triclinic Ac4Si2Bi9Br3O22 [P1] by ML-DFT-r2SCAN → lattice contribution to the permittivity ε_latt 25
monoclinic C5H8O7P2S2 [C2/c] by ML-r2SCAN and r2SCAN+rVV10 → lattice contribution to the permittivity ε_latt 1.3
NaMgSiO3(OH) [P212121] by ML-DFT-r2SCAN → lattice contribution to the permittivity ε_latt 5
Mg2Al2Sn2O9 [Pbcn] by ML-DFT-r2SCAN → lattice contribution to the permittivity ε_latt 6
cubic Ga2CaS4 [Fd-3m] by ML-DFT-r2SCAN → lattice contribution to the permittivity ε_latt 8
rhombohedral Rb2NaAlH6 [R-3m] by ML-DFT-r2SCAN → lattice contribution to the permittivity ε_latt 3.9
Sr2TeZrO6 [I4/m] by ML-r2SCAN+U and HSE06 → lattice contribution to the permittivity ε_latt 45
LaO2 [C2/m] by ML-r2SCAN and HSE06 → lattice contribution to the permittivity ε_latt 11
triclinic LiSr(SeO4)(OH) [P-1] by ML-r2SCAN+U and HSE06 → lattice contribution to the permittivity ε_latt 4.2
orthorhombic SrYAgTe2Se [Cmcm] by ML-r2SCAN and r2SCAN+rVV10 → lattice contribution to the permittivity ε_latt 8
trigonal Gd2O2S [P-3m1] by ML-DFT-r2SCAN → lattice contribution to the permittivity ε_latt 9
monoclinic Cs2CeMg2NpTe6 [P21] by ML-r2SCAN and r2SCAN+rVV10 → lattice contribution to the permittivity ε_latt 5
tetragonal Ba2Na2TeSeF2 [P4mm] by ML-DFT-r2SCAN → lattice contribution to the permittivity ε_latt 6
Ba2ScGeP [Fmm2] by ML-r2SCAN and r2SCAN+rVV10 → lattice contribution to the permittivity ε_latt 11
hexagonal Ga2(HPO3)3 [P63/m] by ML-DFT-r2SCAN → lattice contribution to the permittivity ε_latt 2.9
orthorhombic SrLaAgTeSe2 [Cmcm] by ML-r2SCAN and r2SCAN+rVV10 → lattice contribution to the permittivity ε_latt 8
Cs2LuF5 [Cmcm] by ML-DFT-r2SCAN → lattice contribution to the permittivity ε_latt 5
OsMoSeS3 [P-6m2] by ML-r2SCAN and r2SCAN+rVV10 → lattice contribution to the permittivity ε_latt 0.17
rhombohedral Sr6ScGa(FeO3)6 [R-3] by ML-DFT-r2SCAN → lattice contribution to the permittivity ε_latt 15
POF [P21] by ML-r2SCAN and r2SCAN+rVV10 → lattice contribution to the permittivity ε_latt 1.5
FeTcO2F2 [C2/c] by ML-r2SCAN+U and PBEsol+U → lattice contribution to the permittivity ε_latt 7
monoclinic Li4PdZrO6 [C2] by ML-DFT-r2SCAN → lattice contribution to the permittivity ε_latt 17
Ba4Ac3As5Se4 [Pnma] by ML-r2SCAN and HSE06 → lattice contribution to the permittivity ε_latt 8
rhombohedral InGeAsSe [R3m] by ML-r2SCAN+rVV10 and PBEsol → lattice contribution to the permittivity ε_latt 1.8